Estimates from a network trained on simulations.

At the ML-HSE06 + SOC level, the junction between Si0.8125Ge0.0625Sn0.125 and Al0.75Ga0.25As0.625P0.375 on Ge(110) (remark: this method failed a lab check) shows a conduction band offset (second layer relative to the first layer) of 0.36 eV.
At the ML-HSE06 + SOC level, the junction between In0.125Al0.875P0.25Sb0.75 and AlP on InP(001) (remark: this method failed a lab check) shows a conduction band offset (second layer relative to the first layer) of -0.59 eV.